| Formula | Symmetry | System | Functional | Result |
|---|---|---|---|---|
| ScWO₂(0 0 1) surface | Amm2, no. 38 | - | ML-RPBE | ΔE_C (RPBE) 2.89 eV |
| GdNiSi(10-12) surface | P6₃/mmc, no. 194 | - | ML-RPBE | ΔE_H (RPBE) -0.67 eV |
| Ca₃P₂S₈(01-12) surface | P-3m1, no. 164 | - | ML-RPBE | ΔE_H (RPBE) 0.91 eV |
| Ti₂RhGa(1 1 0) surface | P4/mmm, no. 123 | - | an ML model of the study of adsorption in HSE06 (starting from r²SCAN's structures) | ΔE_F* (HSE06) -2.03 eV |
| Rh₅Ag(1 3 1) surface | Cmmm, no. 65 | - | ML-RPBE | ΔE_H (RPBE) -0.45 eV |
| ZnNiC2 | P4/nmm | (001) surface | an ML model of the study of adsorption in HSE06+D4 (starting from r²SCAN's structures) | H adsorption energy (HSE06+D4) -0.16 eV |
| Sc₂VPO₈(0 0 1) surface | I4₁/a, no. 88 | - | an ML model of the study of adsorption in HSE06+D4 (starting from r²SCAN+rVV10's structures) | CO adsorption energy (HSE06+D4) -0.50 eV |
| La₂InFe₂B(0001) surface | P6mm, no. 183 | - | ML-RPBE | ΔE_H (RPBE) -0.73 eV |
| Pd₅Rh₇(11-23) surface | R3m, no. 160 | - | ML-RPBE | ΔE_O (RPBE) 0.58 eV |
| Ce2TiN3 | P-3m1 | (10-10) surface | ML-RPBE | ΔE_H (RPBE) -0.65 eV |
| ScTi₂Si₆(0 1 0) surface | Cmcm, no. 63 | - | ML-RPBE | ΔE_Cl (RPBE) -1.11 eV |
| La₂Au₄GaGe₃(1 1 2) surface | P-4m2, no. 115 | - | an ML model of the study of adsorption in HSE06 (starting from r²SCAN+rVV10's structures) | ΔE_H* (HSE06) -0.14 eV |
| Y15Mg9Cu7Ir2 | P-31m | (0001) surface | ML-r2SCAN | E_ad of H using r²SCAN -0.91 eV |
| Sr₂Ge₂Si(1 0 1) surface | P4₁2₁2, no. 92 | - | an ML model of the study of adsorption in HSE06 (starting from r²SCAN's structures) | ΔE_O* (HSE06) -1.38 eV |
| ZrScGaSnO4 | R3m | (10-14) surface | ML-RPBE | ΔE_Cl (RPBE) -1.46 eV |
| Pr₂PtRuSi₂(0 0 1) surface | P-4m2, no. 115 | - | ML-RPBE | ΔE_H (RPBE) -0.11 eV |